* TiAl3–InAlP2 (110) interface: ML-r2SCAN with HSE06 band edges (remark: this method failed a lab check) electron barrier 0.87 eV
* VRh–Si (110) interface: ML-r2SCAN with HSE06 band edges (remark: this method failed a lab check) electron barrier 0.58 eV
* YSn3 on ZnO(000-1): ML-r2SCAN with HSE06 band edges (remark: this method failed a lab check) electron barrier 0.17 eV
* LaPt2 on InP(110): ML-r2SCAN with HSE06 band edges (remark: this method failed a lab check) electron barrier 0.25 eV
* Ti2Ga3 on AlN(000-1): ML-r2SCAN with HSE06 band edges (remark: this method failed a lab check) electron barrier 2.36 eV
* PdZn on diamond(110): ML-r2SCAN with HSE06 band edges (remark: this method failed a lab check) electron barrier 4.08 eV
* Zr5Si3–SiGe (110) interface: ML-r2SCAN with HSE06 band edges (remark: this method failed a lab check) electron barrier 0.55 eV
* Cd–c-BN (001) interface: ML-r2SCAN with HSE06 band edges (remark: this method failed a lab check) electron barrier 3.15 eV
* ZrPd3 on diamond(111): ML-r2SCAN with HSE06 band edges (remark: this method failed a lab check) electron barrier 4.21 eV
* TaTe2–diamond (100) interface: ML-r2SCAN with HSE06 band edges (remark: this method failed a lab check) electron barrier 3.78 eV
* Pt3Te4–Ge (111) interface: ML-r2SCAN with HSE06 band edges (remark: this method failed a lab check) electron barrier 0.71 eV
* TiAl2–O-terminated diamond (100) interface: ML-r2SCAN with HSE06 band edges (remark: this method failed a lab check) electron barrier 3.00 eV
* PtIn2 on Ga2AsP(001): ML-r2SCAN with HSE06 band edges (remark: this method failed a lab check) electron barrier 1.26 eV
* AuGa–N-terminated diamond (100) interface: ML-r2SCAN with HSE06 band edges (remark: this method failed a lab check) electron barrier 3.33 eV
* PdCu3–GaAs (100) interface: ML-r2SCAN with HSE06 band edges (remark: this method failed a lab check) electron barrier 0.69 eV
* Er2Pt on Si(111): ML-r2SCAN with HSE06 band edges (remark: this method failed a lab check; 4f levels left out) electron barrier 0.34 eV
* VPd3–Si (100) interface, with interfacial Mg: ML-r2SCAN with HSE06 band edges (remark: this method failed a lab check) electron barrier 0.59 eV
* Hf3Si2–ZnO (000-1) interface: ML-r2SCAN with HSE06 band edges (remark: this method failed a lab check) electron barrier 0.12 eV
* HfMo2 on AlGaN2(0001): ML-r2SCAN with HSE06 band edges (remark: this method failed a lab check) electron barrier 1.23 eV
* TiNi–GaN (000-1) interface: ML-r2SCAN with HSE06 band edges (remark: this method failed a lab check) electron barrier 0.48 eV
* PdCu3 on GaP(001): ML-r2SCAN with HSE06 band edges (remark: this method failed a lab check) electron barrier 1.26 eV
* PdIn on Si(110): ML-r2SCAN with HSE06 band edges (remark: this method failed a lab check) electron barrier 0.64 eV
* Ti3Rh5–β-Ga2O3 (100) interface: ML-r2SCAN with HSE06 band edges (remark: this method failed a lab check) electron barrier 0.39 eV
* LaB6–Ga2AsSb (001) interface: ML-r2SCAN with HSE06 band edges (remark: this method failed a lab check) electron barrier 0.05 eV
* RhGe on AlGaN2(0001): ML-r2SCAN with HSE06 band edges (remark: this method failed a lab check) electron barrier 1.79 eV
* TiGa3–InGaAs2 (110) interface: ML-r2SCAN with HSE06 band edges (remark: this method failed a lab check) electron barrier -0.10 eV
* ErBi–Si (111) interface, with interfacial Ga: ML-r2SCAN with HSE06 band edges (remark: this method failed a lab check; 4f levels left out) electron barrier 0.50 eV
* PtSn2–GaP (100) interface: ML-r2SCAN with HSE06 band edges (remark: this method failed a lab check) electron barrier 1.35 eV
* V3Ge–ZnO (10-10) interface: ML-r2SCAN with HSE06 band edges (remark: this method failed a lab check) electron barrier -0.14 eV
* W5Si3–Ge (100) interface: ML-r2SCAN with HSE06 band edges (remark: this method failed a lab check) electron barrier 0.63 eV
* Zr3In on In2AsP(001): ML-r2SCAN with HSE06 band edges (remark: this method failed a lab check) electron barrier -0.14 eV
* Mo3Os–SiGe (100) interface: ML-r2SCAN with HSE06 band edges (remark: this method failed a lab check) electron barrier 0.69 eV